Q: What does ML-DFT (r2SCAN) give for Nb2PdAu (P4/mmm, No. 123)?
A: The λ × ρ0 is 8.2 ×10⁻¹⁶ Ω m².

Q: What does ML-DFT (r2SCAN) give for Ce3BeH5N3 (P4mm, No. 99)?
A: The E_CB2 − E_CB1 is 0.04 eV.

Task: estimate the ML-DFT (r2SCAN) result for ZnV2O6 (I41/acd, No. 142).
Answer: calculated density 3.87 g/cm^3

Task: estimate the ML-DFT (r2SCAN) result for Au2As (C2/m).
Answer: σ_abs/V for a small spherical nanoparticle in water at λ = 700–1350 nm 3.99 μm²/μm³

Task: estimate the ML-DFT (r2SCAN) result for Sr5Ca (P4/mmm, No. 123).
Answer: V/N 51.6 Å3/atom

Task: estimate the ML-DFT (LDA) result for RhIrSi2 (Pmn21, No. 31).
Answer: Young's modulus E 261 GPa

Q: What does ML-DFT (r2SCAN) give for V7Al (I4/mmm, No. 139)?
A: The resistivity scaling figure of merit ρλ for the best axis is 10.3 ×10⁻¹⁶ Ω m².

Q: What does ML-DFT (r2SCAN) give for Ta3AlIn5Mo (Imm2, No. 44)?
A: The N(EF) is 0.395 per eV per atom.

Q: What does ML-DFT (r2SCAN) give for YLaAg3 (Cmcm)?
A: The −ε1/ε2 at 633 nm is 1.01.

Q: What does ML-r²SCAN with spin–orbit coupling give for Sr15CaCo8Nb8O48 (Cm)?
A: The valence-band spin splitting is 0.01 meV.

Q: What does ML-DFT (r2SCAN) give for Pd8AlSi3 (Pm-3m, No. 221)?
A: The Debye temperature is 310 K.

Task: estimate the ML-r²SCAN shifted to the HSE06 gap result for Tl2Ba2S5 (Pnma, No. 62).
Answer: refractive index n (λ → ∞) 2.62

Task: estimate the ML-r²SCAN+rVV10 result for Rh3AuSn8 (C2/m).
Answer: absorptive part of the interband relative permittivity at 1.5 eV 26.2

Q: What does ML-hybrid DFT (HSE06) give for Sr2Te2Se5 (P-1)?
A: The electronic polarizability is 49.4 Å³ per formula unit.

Task: estimate the ML-DFT (r2SCAN) result for SrBe2Hf2O7 (Ibam, No. 72).
Answer: predicted rate of change of the minimum vertical gap with the natural logarithm of volume 0.05 eV

Q: What does ML-hybrid DFT (HSE06) give for Rb2Ag6Pb2Br9F3 (C2/m, No. 12)?
A: The electronic polarizability is 62.3 Å³ per formula unit.

Task: estimate the ML-DFT (r2SCAN) result for YSr2Mg2Al3 (P63/mmc, No. 194).
Answer: ratio of bulk modulus to shear modulus 1.40

Q: What does ML-DFT (r2SCAN) give for Zn4In5Bi5Ir2 (P4/nmm)?
A: The fraction of daylight transmitted by a 10-nm-thick film is 15.4 %.

Q: What does ML-DFT (r2SCAN) give for Ni4CoZn3 (P4/mmm)?
A: The elastic constant C12 is 94 GPa.

Q: What does ML-r²SCAN+rVV10 give for Ca2AlSnAs (P21/m, No. 11)?
A: The R at λ = 633 nm is 41.5 %.

Q: What does ML-hybrid DFT (HSE06) give for RbLaMoS4 (P21/m, No. 11)?
A: The predicted fundamental gap including spin–orbit effects is 1.30 eV.

Q: What does ML-DFT (r2SCAN) give for Ni5Pd12Ru5Au18 (P4/mnc, No. 128)?
A: The resistivity scaling figure of merit ρλ for the best axis is 11.3 ×10⁻¹⁶ Ω m².

Task: estimate the ML-hybrid DFT (HSE06) result for nickel substituting for aluminum (Ni_Al) in Be3Al2P4 (I-42m, No. 121) (remark: further charges may be stable).
Answer: E_CBM - E(0/-) 1.31 eV

Task: estimate the ML-r²SCAN+rVV10 result for a film of TcP3(100) (Pnma) on Ga2Te5(121) (I4/m).
Answer: shortest nearest-neighbor distance across the interface 2.36 Å